A Sr substitutional on Ga (Sr_Ga) in Ga7Te10 (R32, no. 155) was studied in an ML model of the study of a defect (r²SCAN+rVV10, against HSE06's band edges) (remark: further charges may be stable), where its defect formation energy at mid-gap under the most favorable growth conditions equals 1.4 eV.
An O interstitial (O_i) in ZnV2O6 (P42/mnm, no. 136) (growth conditions giving the lowest defect formation energy) was studied in ML-r²SCAN with HSE06 band edges (remark: further charges may be stable), where its defect formation energy at mid-gap equals 2.9 eV.
Within ML-r²SCAN+rVV10 with HSE06 band edges, a Hf substitutional on Zn (Hf_Zn) in AgZnInTe3 (Cm, no. 8) (growth conditions giving the lowest defect formation energy) (remark: further charges may be stable) is found to have a defect formation energy at mid-gap of 2.2 eV.
N on O's site in InGeSbO6 (P21) (in the growth that favours it most) was studied in ML-r²SCAN with HSE06 band edges (remark: further charges may be stable), where its defect formation energy at mid-gap equals 3.2 eV.